Estimated by a model fitted to DFT

P21/m HfSe3(001) on F-43m ZnTe(110) / ML-predicted r2SCAN+rVV10 / work per unit area to separate the interface into two free surfaces: 0.21 J m-2
SiO2 (101) [P4_12_12] covered by cubic YB6 (111) / ML-predicted r2SCAN+rVV10 (remark: this method failed a lab check: work of separation) / work per unit area to separate the interface into two free surfaces: 2.2 J m-2
Pm-3m SrHg(100) on Pm-3m YMg(111) / ML-predicted r2SCAN+rVV10 / work per unit area to separate the interface into two free surfaces: 2.18 J m-2
cubic TiPtSn (100) covered by cubic NdZn (111) / ML-predicted r2SCAN+rVV10 (remark: this method failed a lab check: work of separation) / work per unit area to separate the interface into two free surfaces: 2.66 J m-2